Machine-learning estimates, not calculations

When P on Al's site next to Ti on Al's site in alpha-Al2O3 is calculated with ML-predicted HSE06, the binding energy in the neutral charge state is 0.71 eV.